CaCuBi in P-6m2
functional: ML-r2SCAN+rVV10
abs. cross section per particle volume (small sphere in water, 400–700 nm): 10.0 μm²/μm³

IrRh2Ga in P4/mmm
functional: ML-DFT-r2SCAN
abs. cross section per particle volume (small sphere in water, 400–700 nm): 10.9 μm²/μm³

tetragonal Sc4TbRu5 in P4/mmm, #123
functional: ML-DFT-r2SCAN
abs. cross section per particle volume (small sphere in water, 400–700 nm): 16.1 μm²/μm³

monoclinic BaRuSn2 in P21/m, #11
functional: ML-DFT-r2SCAN
abs. cross section per particle volume (small sphere in water, 400–700 nm): 18.0 μm²/μm³

orthorhombic Mg6PdAg5 in Cmmm, #65
functional: ML-DFT-r2SCAN
abs. cross section per particle volume (small sphere in water, 400–700 nm): 17.5 μm²/μm³

hexagonal Mg15Si in P-6m2, #187
functional: ML-DFT-r2SCAN
abs. cross section per particle volume (small sphere in water, 400–700 nm): 5.63 μm²/μm³

tetragonal CaLa2GeFe in P4/mmm, #123
functional: ML-DFT-r2SCAN
abs. cross section per particle volume (small sphere in water, 400–700 nm): 16.1 μm²/μm³

monoclinic Np6PdSe2S4 in P2/m, #10
functional: ML-DFT-r2SCAN
abs. cross section per particle volume (small sphere in water, 400–700 nm): 22.9 μm²/μm³

tetragonal NbPt7Ge2 in I4/mmm, #139
functional: ML-DFT-r2SCAN
abs. cross section per particle volume (small sphere in water, 400–700 nm): 9.5 μm²/μm³

orthorhombic YRuCa2 in Cmcm, #63
functional: ML-DFT-r2SCAN
abs. cross section per particle volume (small sphere in water, 400–700 nm): 21.1 μm²/μm³

tetragonal Eu4MnS3 in I4/mmm, #139
functional: ML-r2SCAN+rVV10
abs. cross section per particle volume (small sphere in water, 400–700 nm): 14.4 μm²/μm³

tetragonal Ba2SrPd2 in P4/mbm, #127
functional: ML-DFT-r2SCAN
abs. cross section per particle volume (small sphere in water, 400–700 nm): 22.1 μm²/μm³